{"compound": "ScNi2", "space_group": "P6/mmm, hexagonal", "method": "ML-r2SCAN", "daylight transmittance of a 10 nm film [%]": 17.7}
{"compound": "ScSbS", "space_group": "P-62m, hexagonal", "method": "ML-r2SCAN", "daylight transmittance of a 10 nm film [%]": 32.5}
{"compound": "Cu5AgAs4Ir", "space_group": "R-3m", "method": "ML-r2SCAN", "daylight transmittance of a 10 nm film [%]": 32.3}
{"compound": "BaAl2Ge", "space_group": "C2/m, monoclinic", "method": "ML-r2SCAN", "daylight transmittance of a 10 nm film [%]": 21.5}
{"compound": "Mg3Pd2PtAl3", "space_group": "I4/mmm, tetragonal", "method": "ML-r2SCAN", "daylight transmittance of a 10 nm film [%]": 34.9}
{"compound": "Ti4RhZn", "space_group": "P4/mmm", "method": "ML-r2SCAN", "daylight transmittance of a 10 nm film [%]": 16.9}
{"compound": "In2W3Pt6", "space_group": "R32, rhombohedral", "method": "ML-r²SCAN+rVV10", "daylight transmittance of a 10 nm film [%]": 17.6}
{"compound": "BaZnGa3Ru3W", "space_group": "Pmm2", "method": "ML-r2SCAN", "daylight transmittance of a 10 nm film [%]": 25.0}